Machine-learning estimates, not calculations

According to ML-estimated HSE06, a Fe atom occupying a Hf lattice site neighboring a F atom occupying an O lattice site in polar orthorhombic hafnium(IV) oxide in Pca21 has an E_bind (energy released on pairing) for (F(O)-Fe(Hf)) (q = -1) formed from F(O) (q = +1) + Fe(Hf) (q = -2) of 0.78 eV.
According to ML-HSE06, a vacancy of C next to interstitial Fe in 3C-SiC in F-43m has an E_bind (energy released on pairing) for (Vac(C)-Fe(i)) (q = +2) formed from Vac(C) (q = +1) + Fe(i) (q = +1) of 1.83 eV.